Learned estimates of DFT results (not simulated directly).

compound	space group	system	method	ionization potential [eV]
GeAs2O7	P21/c	(001) surface	ML-DFT (r2SCAN)	8.6